Machine-learning estimates, not calculations

When R-3m Ba3Nb2O8(0001) on I41/amd calcium chromate (110) is calculated with ML-estimated r²SCAN+rVV10, the work of interfacial separation is 0.6 J/m².
We ran ML-estimated r²SCAN+rVV10 on Fm-3m thorium monoselenide (100) on Pm-3m potassium zinc fluoride (110) (remark: this method failed a lab check: work of separation) and found that its work of interfacial separation is 1.1 J/m².